Q: What does ML-r2SCAN+rVV10 with HSE06 band edges give for AlN (10-10) [P6_3mc]/KBrO3 (11-20) [R3m]?
A: The barrier height for holes going from AlN to KBrO3 is 1.37 eV.

Q: What does ML-r2SCAN, quasi-harmonic to first order give for Mg3Ti2CuO8 [P-1]?
A: The r²SCAN orientation-averaged coefficient of linear thermal expansion at 300 K is 8.0 ppm/K.

Task: estimate the ML-r2SCAN+rVV10 result for KAgScBr6 [C2].
Answer: predicted E_g 0.44 eV

Q: What does an ML model of a learned potential give for amorphous S55Si28Ga17?
A: The mass density is 2.38 g cm⁻³.